Machine-learning estimates, not calculations

1. 4H-CSi in P63mc, no. 186, migration of the Bi interstitial, +3 charge state: surrogate DFT-r2SCAN migration barrier 3.24 eV